At the ML-r2SCAN+rVV10 with HSE06 band edges level, ML MoSe2 in contact with W(110) (remark: this method failed a lab check) shows an n-type SBH of 0.80 eV.
According to ML-r2SCAN+rVV10 with HSE06 band edges, ML PbI2 in contact with Pd(100) (remark: this method failed a lab check) has an n-type SBH of 1.00 eV.
According to ML-r2SCAN+rVV10 with HSE06 band edges, ML h-BN in contact with TiSe2 (remark: this method failed a lab check) has an n-type SBH of 3.99 eV.
According to ML-r2SCAN+rVV10 with HSE06 band edges, ML MoSi2N4 in contact with NiSi2(110) (remark: this method failed a lab check) has an n-type SBH of 0.93 eV.
At the ML-r2SCAN+rVV10 with HSE06 band edges level, ML Sb2Te3 in contact with WSi2(110) (remark: this method failed a lab check) shows an n-type SBH of -0.22 eV.
According to ML-r2SCAN+rVV10 with HSE06 band edges, ML BiOCl in contact with NiAl(110) (remark: this method failed a lab check) has an n-type SBH of -0.01 eV.
At the ML-r2SCAN+rVV10 with HSE06 band edges level, ML MoTe2 in contact with VN(100) (remark: this method failed a lab check) shows an n-type SBH of 0.30 eV.
According to ML-r2SCAN+rVV10 with HSE06 band edges, monolayer SnS2 on Cu(110) (remark: this method failed a lab check) has an n-type SBH of 0.56 eV.
According to ML-r2SCAN+rVV10 with HSE06 band edges, ML PdSe2 in contact with NiSi2(110) (remark: this method failed a lab check) has an n-type SBH of 0.96 eV.
According to ML-r2SCAN+rVV10 with HSE06 band edges, ML WSSe (S side down) in contact with NiSi2(111) (remark: this method failed a lab check) has an n-type SBH of 0.54 eV.
According to ML-r2SCAN+rVV10 with HSE06 band edges, ML Bi2Se3 in contact with Rh(111) (remark: this method failed a lab check) has an n-type SBH of -0.66 eV.
According to ML-r2SCAN+rVV10 with HSE06 band edges, ML phosphorene in contact with Os(0001) (remark: this method failed a lab check) has an n-type SBH of 0.45 eV.